ML-r2SCAN with hybrid band edges predicts that the Ti0.7Ba0.3O1.7/4H-SiC interface (remark: a learned potential made the glass; this method failed a lab check) has a conduction band offset ΔEc (positive if lower in 4H-SiC) of -0.07 eV. an ML model of the study of adsorption in HSE06 (starting from r2SCAN's structures) predicts that a (0001)-oriented Rb2TiPbW3O14 surface (space group R-3m, rhombohedral) has an adsorption energy E_ads of OH calculated with the HSE06 hybrid functional of 2.29 eV. ML-r2SCAN with HSE06 band edges gives Mg on the Sc site (Mg_Sc) in BaSc2S4 (space group Pnma, orthorhombic) (remark: further charges may be stable) an acceptor ionization energy (0/-1) of 0.18 eV. ML-DFT-r2SCAN gives a (0001)-oriented Ti2Co3Ni surface (space group R-3m, rhombohedral) a surface formation energy of 2.48 J m-2. ML-DFT-HSE06 predicts that ordered RuAs1.5P0.5 (space group Pm, monoclinic) has a high-frequency dielectric constant of 16.6. ML-r2SCAN+rVV10 predicts that Re2O4F5 (space group P1) has a G-modulus of 14.5 GPa. ML-r2SCAN+rVV10 predicts that the (001) surface of Mg3Zn9Sb6P2 (space group I4/m) has a surface formation energy of 0.59 J m-2. ML-r2SCAN+rVV10 gives the Ba2ZnN2(001) [I4/mmm]/SrSe(100) [Fm-3m] interface (remark: this method failed a lab check) a work of separation (WoS) of 0.69 J m-2. ML-r2SCAN+rVV10 gives Hg2Bi2TeSe (space group P-1, triclinic) a G-modulus of 9.8 GPa. ML-r2SCAN+rVV10 gives a-Ge0.65Ti0.14Te0.12Hf0.09O2 (remark: a learned potential made the glass) a ΔEf of -2.04 eV atom⁻¹. ML-DFT-r2SCAN predicts that a (20-21)-oriented ReMn3 surface (space group P63/mmc, hexagonal) has a surface formation energy of 2.23 J m-2. ML-DFT-r2SCAN predicts that ordered ScTe0.5Se2.5 (space group P1, triclinic) has an estimated bandgap energy of 0.75 eV. ML-DFT-HSE06 gives N on the S site (N_S) in AuBS2 (space group I-42d, tetragonal) (remark: further charges may be stable) an acceptor ionization energy (0/-1) of 0.19 eV. ML-r2SCAN+rVV10 gives NH4P3O8 (space group P21/m, monoclinic) a formation energy from the elements of -1.78 eV atom⁻¹. ML-DFT-r2SCAN gives Ca2MnNb4Pb3O15 (space group Pmn21, orthorhombic) an αV/3 at 300 K of 8.7 ppm/°C. ML-DFT-r2SCAN gives B8As7N (space group R-3, rhombohedral) (remark: without LO-TO splitting) an ω_max(Γ) of 1012 cm-1.